Surrogate-model predictions

formula	space group	system	method	result
diamond-cubic Ge	Fd-3m	complex of one Be atom in place of a host Ge atom and a single Ge vacancy at nearest-neighbour separation	ML-estimated HSE06	binding energy (positive if they attract) (Fermi level at mid-gap) 0.22 eV
MgO	Fm-3m	interstitial Li paired with the Cd-on-Mg substitution at nearest-neighbour distance	estimated HSE06	energy gain upon Cd_Mg(+1) + Li_i(+1) → Cd_Mg–Li_i(+2) -0.33 eV
wurtzite AlN	-	complex of Mn on the Al site and Nb in place of one Al atom	ML-HSE06	binding energy (positive if they attract) (Mn_Al(0) + Nb_Al(+2) → Mn_Al–Nb_Al(+2)) 0.21 eV
InGaZnO4	P2/m	nearest-neighbor pair of a Sr atom occupying a Zn site and a Nb_Ga substitution, an ordered alloy	surrogate HSE06	E_B (neutral) 0.15 eV
zinc-blende InP	F-43m	nearest-neighbour configuration of an empty In lattice site and one Fe atom in place of a host In atom	estimated HSE06	binding energy (positive if they attract) (between neutral defects) 0.23 eV
rutile SnO2	P42/mnm	In on Sn's site next to Mo on Sn's site	ML-estimated HSE06	binding energy of the +1 complex 1.11 eV
monoclinic HfO2	P21/c	nearest-neighbour pair of a single P atom replacing Hf and substitutional Ca on the Hf site	estimated HSE06	E_B (neutral) 3.81 eV
cuprite Cu2O	-	Hf on Cu's site next to In on Cu's site	estimated HSE06	pair binding energy at total charge 0 0.33 eV
h-BN	P63/mmc	interstitial Cu next to substitutional Si on the N site	ML-HSE06	pair binding energy at total charge +3 -0.43 eV
zircon-type ZrSiO4	-	one Ga atom in place of a host Si atom paired with a single Fe atom replacing Zr at nearest-neighbour distance	estimated HSE06	binding energy (positive if they attract) (between neutral defects) 0.71 eV
3C-SiC	F-43m	nearest-neighbor pair of a N atom at an interstitial site and a Cl atom occupying a Si site	estimated HSE06	equilibrium binding energy at the conduction band's bottom 2.3 eV
zinc-blende BAs	-	nearest-neighbor pair of a boron vacancy and fluorine on the arsenic site	ML-predicted HSE06	charge-conserving binding energy for F_As(+1) + v_B(-1) → F_As–v_B(0) 3.2 eV